Throughout this document, values are a machine-learned model's estimates of what the named functional would produce, not calculations or measurements. Some random noise has been added.

Turning to a single Ta interstitial placed at the Ru-on-Ge(111) interface (remark: an idealized interface), the surrogate DFT-r2SCAN dopant segregation energy amounts to -4.1 eV.
Entry for the Au(111)/AlF3(01-12) (rhombohedral trifluoride structure) junction incorporating 8.3e14 C atoms per square centimetre (remark: this method failed a lab check: a work of adhesion's change between two substrates): surrogate r2SCAN+rVV10 relaxed separation work = about 0.2 J/m2.
For Cl at the O position paired with vanadium in an interstitial position in α-SnO, the surrogate DFT-HSE06 binding energy (neutral pair from neutral constituents, isolated defects minus complex) is about -0.5 eV.
Checked the surrogate DFT-r2SCAN segregation energy (energy change on moving the dopant from inside the semiconductor to its most stable interface site) for CaPb3 (relaxed from COD 5910096) on Si(100) with an interstitial Au atom at the interface (remark: an idealized interface) and got about -3.3 eV.
In surrogate r2SCAN+rVV10, the relaxed work of separation (impurity left on the energetically preferred surface) associated with a film of Ir(111) on ZnGa2O4(001) (spinel structure) with Mn at an areal density of 11.6 nm^-2 at the interface (remark: this method failed a lab check: a work of adhesion's change between two substrates) is about 2.7 J/m2.
Modelling the Cd/SiGe(110) heterointerface hosting a single Fe interstitial (remark: an idealized interface) with surrogate DFT-r2SCAN, one finds that the segregation energy per atom (most stable interface position minus a position inside the semiconductor) is -0.6 eV.
